Learned estimates of DFT results (not simulated directly)

Compound, Space group, Theory, Remark, Result
CoF₂·H₂S, Pna2₁, ML-r²SCAN+U+rVV10, -, hole eff. mass 4.5 m_0
Hf3ZrSe8O24, Pa-3, ML-r2SCAN, -, r2SCAN-calculated ε_inf 3.47
Mo(110) on Sn-ended Zr2SnC(0001) (211 MAX structure), -, ML-r²SCAN+rVV10, this method failed a lab check, work of separation W_sep 3.55 J/m2
"cubic CdSe (110)/tetragonal InGaP₂ (112) [zincblende (110)], coincidence cell 3", -, ML-r²SCAN+rVV10, this method failed a lab check, work of separation W_sep 0.93 J/m2